Estimates from a network trained on simulations for known or invented materials (not first-principles results).

[ML-DFT (r2SCAN)] (001) triclinic C10H6BrNO2 surface [P-1], from the bulk band edges: ionization energy = 5.64 eV